| Crystal | Space group | Theory | Result |
|---|---|---|---|
| HfV4O12 | R-3 | ML-r2SCAN+U shifted to the HSE06 gap | refractive index in the long-wavelength limit 2.0 |
| tetragonal Rb2CdSnSe2S2 | P-4 | ML-r2SCAN+rVV10 and r2SCAN | maximum piezoelectric strain constant in shear 15 pC/N |